Calculated results with some random noise added

With approximate HSE06, we obtain for Ba on the Hf sublattice directly beside a single Ta atom replacing Hf in monoclinic HfO2 (remark: the host may rearrange around Ba_Hf–Ta_Hf(+1); the host may rearrange around Ba_Hf(0)) a complex binding energy for total charge +1 of 0.14 eV.